Surrogate-model predictions

{"formula": "α-quartz SiO2", "sg": "P3_221", "case": "complex formed by silicon-site niobium and silicon-site sodium", "xc": "surrogate HSE", "pairing energy for Na_Si^+ + Nb_Si^+ ⇌ (Na_Si–Nb_Si)^2+ (energy cost of separating the pair) [eV]": 0.51}
{"formula": "wurtzite AlN", "sg": "P63mc", "case": "Ge on Al's site next to Sn on Al's site", "xc": "ML-predicted HSE", "remark": "shallow levels aren't counted", "ε(2+/0) − E_v [eV]": 3.91}
{"formula": "monoclinic HfO2", "sg": "P21/c", "case": "Cu on Hf's site next to Lu on Hf's site", "xc": "estimated HSE", "pairing energy for Fermi level at the host's own trapped hole's level (energy cost of separating the pair) [eV]": 0.77}
{"formula": "zinc-blende GaAs", "sg": "F-43m", "case": "N on As's site next to Sr on Ga's site", "xc": "ML-predicted HSE", "pairing energy for N_As^0 + Sr_Ga^0 ⇌ (N_As–Sr_Ga)^0 (energy cost of separating the pair) [eV]": 0.96}
{"formula": "zinc-blende ZnTe", "sg": "F-43m", "case": "diffusion of zinc-site magnesium via zinc vacancies, q=-2", "xc": "ML-r²SCAN", "migration barrier [eV]": 1.26}
{"formula": "Si2N2O", "sg": "Cmc2_1", "case": "complex formed by silicon-site tin and oxygen-site chlorine", "xc": "ML-estimated HSE", "pairing energy for Cl_O^- + Sn_Si^2- ⇌ (Cl_O–Sn_Si)^3- (energy cost of separating the pair) [eV]": -0.09}
{"formula": "α-Al2O3", "sg": "R-3c", "case": "Cd on Al's site next to Ta on Al's site", "xc": "estimated HSE", "pairing energy for Cd_Al^- + Ta_Al^2+ ⇌ (Cd_Al–Ta_Al)^+ (energy cost of separating the pair) [eV]": 1.12}
{"formula": "bixbyite In2O3", "sg": "Ia-3", "case": "F on O's site next to interstitial N", "xc": "ML-HSE", "remark": "shallow levels aren't counted", "ε(3+/2+) − E_v [eV]": 0.92}
{"formula": "SiGe", "sg": "F-43m", "case": "Zr migration by the interstitial mechanism, ordered zinc-blende, charge +2", "xc": "ML-estimated r²SCAN", "migration barrier [eV]": 1.93}
{"formula": "4H-SiC", "case": "complex formed by carbon-site scandium and carbon on the silicon site", "xc": "ML-HSE", "pairing energy for C_Si^0 + Sc_C^0 ⇌ (C_Si–Sc_C)^0 (energy cost of separating the pair) [eV]": 2.37}
{"formula": "rutile (TiO2)", "case": "complex formed by an oxygen monovacancy and oxygen-site silicon", "xc": "ML-predicted HSE", "pairing energy for Si_O^4+ + V_O^2+ ⇌ (Si_O–V_O)^6+ (energy cost of separating the pair) [eV]": 0.45}
{"formula": "sphalerite-type CdTe", "case": "complex formed by oxygen in an interstitial position and cadmium-site indium", "xc": "surrogate HSE", "pairing energy for neutral defects (energy cost of separating the pair) [eV]": 0.12}
{"formula": "zinc-blende InP", "sg": "F-43m", "case": "B on In's site next to Ga on P's site", "xc": "ML-HSE", "remark": "shallow levels aren't counted", "acceptor ionization energy (0/−) [eV]": 0.92}
{"formula": "cassiterite (SnO2)", "case": "complex formed by tin-site lithium and tin-site gallium", "xc": "ML-estimated HSE", "pairing energy for Ga_Sn^- + Li_Sn^0 ⇌ (Ga_Sn–Li_Sn)^- (energy cost of separating the pair) [eV]": 0.83}
{"formula": "diamond-cubic Ge", "sg": "Fd-3m", "case": "Pd on Ge's site next to S on Ge's site", "xc": "ML-estimated HSE", "pairing energy for Pd_Ge^0 + S_Ge^+ ⇌ (Pd_Ge–S_Ge)^+ (energy cost of separating the pair) [eV]": 1.29}
{"formula": "wurtzite GaN", "sg": "P6_3mc", "case": "complex formed by gallium-site hafnium and gallium-site calcium", "xc": "ML-estimated HSE", "pairing energy for Ca_Ga^0 + Hf_Ga^+ ⇌ (Ca_Ga–Hf_Ga)^+ (energy cost of separating the pair) [eV]": 0.24}